melt-quenched amorphous As16Ge4Sc14Se35Te31 by ML-r2SCAN+D3 (remark: a learned potential made the glass) => predicted Eg (without band tails) 1.4 eV
In12Co2Te15C20(0001) slab (P-3m1, #164) by an ML model of the study of adsorption in HSE06 (starting from r2SCAN's structures) => E_ads of CO (HSE06) 0.0 eV
a-B21Fe70Hf9 by ML-DFT-r2SCAN (remark: a learned potential made the glass) => energy of formation ΔEf 0.0 eV per atom
K6Ba3Gd6MoO18 (R3m, #160) by ML-DFT-r2SCAN => ε∞ (r2SCAN) 3.7